{"compound": "Ia-3 Lu2O3(110) on P63mc AlN(11-20)", "method": "ML-r2SCAN+rVV10", "remark": "this method failed a lab check", "work of separation [J/m²]": 2.01}
{"compound": "Nd2ZrSi3Ag6Hg3Se17", "space_group": "I-4, No. 82", "method": "ML-HSE06", "electronic permittivity": 7.38}
{"compound": "Br in Al at 700 K", "method": "ML-r2SCAN", "free energy of segregation to grain boundaries [eV]": -1.61}
{"compound": "amorphous 49.3Al2O3-31.3GeO2-19.4ZnO (mol%)", "method": "ML-r2SCAN with HSE06's shift", "remark": "a learned potential made the glass; this method failed a lab check", "predicted Tauc gap [eV]": 4.47}